Estimated by a model fitted to DFT

Calculations on cubic TbNiSb(100) on top of trigonal tellurium(10-10) with ML-predicted r²SCAN+rVV10 yield an interfacial work of separation of 1.3 J m-2.
Calculations on cubic ThGe(100) on top of cubic chromium(110) with ML-predicted r²SCAN+rVV10 yield an interfacial work of separation of 2.75 J m-2.
With ML-predicted r²SCAN+rVV10, we obtain for hexagonal osmium(10-10) on top of trigonal GST(0001) (remark: this method failed a lab check: work of separation) an interfacial work of separation of 1.79 J m-2.
Calculations on cubic tantalum nitride (100) on top of tetragonal Sr4As2O(001) with ML-predicted r²SCAN+rVV10 (remark: this method failed a lab check: work of separation) yield an interfacial work of separation of 0.88 J m-2.
Calculations on tetragonal Nb5Se4(110) on top of tetragonal Ti5Se4(110) with ML-predicted r²SCAN+rVV10 yield an interfacial work of separation of 1.69 J m-2.
With ML-predicted r²SCAN+rVV10, we obtain for orthorhombic nickel monosilicide (001) on top of tetragonal Sr4As2O(101) (remark: this method failed a lab check: work of separation) an interfacial work of separation of 1.31 J m-2.
Calculations on rhombohedral Ti5Al2C3(0001) on top of cubic indium antimonide (111)A with ML-predicted r²SCAN+rVV10 (remark: this method failed a lab check: work of separation) yield an interfacial work of separation of 2.91 J m-2.
Calculations on Fm-3m HfN(100) on C2/c LuNbO4(010) with ML-predicted r²SCAN+rVV10 (remark: this method failed a lab check: work of separation) yield an interfacial work of separation of 1.45 J m-2.
With ML-predicted r²SCAN+rVV10, we obtain for cubic thorium(111) on top of orthorhombic BaB2Se6(001) (remark: this method failed a lab check: work of separation) an interfacial work of separation of 2.6 J m-2.
With ML-predicted r²SCAN+rVV10, we obtain for orthorhombic Y4C5(010) on top of orthorhombic tantalum iridium telluride (001) an interfacial work of separation of 1.32 J m-2.
Calculations on hexagonal vanadium aluminum carbide (0001) on top of tetragonal pentaniobium trisilicide (110) with ML-predicted r²SCAN+rVV10 yield an interfacial work of separation of 4.92 J m-2.
Calculations on trigonal SrMg2Sb2(10-11) on top of trigonal gallium phosphate (0001) with ML-predicted r²SCAN+rVV10 yield an interfacial work of separation of 1.84 J m-2.
With ML-predicted r²SCAN+rVV10, we obtain for orthorhombic Pd3Te2(110) on top of rhombohedral bismuth(0001) an interfacial work of separation of 0.85 J m-2.
With ML-predicted r²SCAN+rVV10, we obtain for cubic cesium tellurium chloride (110) on top of cubic scandium fluoride (110) an interfacial work of separation of 0.3 J m-2.
Calculations on tetragonal titanium aluminide (001) on top of cubic ruthenium ditelluride (110) with ML-predicted r²SCAN+rVV10 (remark: this method failed a lab check: work of separation) yield an interfacial work of separation of 3.41 J m-2.
Calculations on monoclinic zirconia(110) on top of rhombohedral gallium germanium telluride (0001) with ML-predicted r²SCAN+rVV10 yield an interfacial work of separation of 0.38 J m-2.
Calculations on cubic iron rhodium (100) on top of cubic HfMo2(100) with ML-predicted r²SCAN+rVV10 yield an interfacial work of separation of 4.42 J m-2.
With ML-predicted r²SCAN+rVV10, we obtain for cubic TiRu(110) on top of orthorhombic disilicon dinitride oxide (110) (remark: this method failed a lab check: work of separation) an interfacial work of separation of 2.76 J m-2.
Calculations on cubic copper(111) on top of cubic gallium arsenide (110) with ML-predicted r²SCAN+rVV10 (remark: this method failed a lab check: work of separation) yield an interfacial work of separation of 1.65 J m-2.
Calculations on hexagonal ThNi2(10-10) on top of hexagonal hafnium diboride (0001) with ML-predicted r²SCAN+rVV10 yield an interfacial work of separation of 5.33 J m-2.
With ML-predicted r²SCAN+rVV10, we obtain for cobalt(0001) bonded to ilmenite-structured zinc metatitanate (10−14) (remark: this method failed a lab check: a work of adhesion's change between two substrates) an interfacial work of separation of 1.46 J m-2.
Calculations on cubic silicon(110) on top of cubic NbRuSb(110) with ML-predicted r²SCAN+rVV10 yield an interfacial work of separation of 2.71 J m-2.
With ML-predicted r²SCAN+rVV10, we obtain for I4/mmm In(001) on P-6m2 WC(10-10) an interfacial work of separation of 1.85 J m-2.
Calculations on cubic barium oxide (100) on top of orthorhombic Na2PtO2(011) with ML-predicted r²SCAN+rVV10 yield an interfacial work of separation of 0.54 J m-2.
With ML-predicted r²SCAN+rVV10, we obtain for hexagonal rhenium(0001) on top of cubic NdHg(100) an interfacial work of separation of 3.18 J m-2.
With ML-predicted r²SCAN+rVV10, we obtain for orthorhombic iron diselenide (010) on top of trigonal calcium metaantimonate (11-20) an interfacial work of separation of 1.39 J m-2.
Calculations on Pm-3m TbMg(100) on I41md NbP(001) with ML-predicted r²SCAN+rVV10 yield an interfacial work of separation of 3.39 J m-2.
With ML-predicted r²SCAN+rVV10, we obtain for P63/mcm Zr5Al3C(10-10) on F-43m InP(110) (remark: this method failed a lab check: work of separation) an interfacial work of separation of 2.26 J m-2.
With ML-predicted r²SCAN+rVV10, we obtain for trigonal Ti3O(10-11) on top of cubic niobium monoxide (100) an interfacial work of separation of 3.63 J m-2.
With ML-predicted r²SCAN+rVV10, we obtain for Pm-3m Ti3AlC(100) on P-43m Cu3NbSe4(100) (remark: this method failed a lab check: work of separation) an interfacial work of separation of 2.04 J m-2.
Calculations on cubic NdCd(110) on top of cubic TmIn3(110) with ML-predicted r²SCAN+rVV10 yield an interfacial work of separation of 1.94 J m-2.
Calculations on tetragonal NbRu(111) on top of tetragonal La2BiO2(103) with ML-predicted r²SCAN+rVV10 yield an interfacial work of separation of 2.22 J m-2.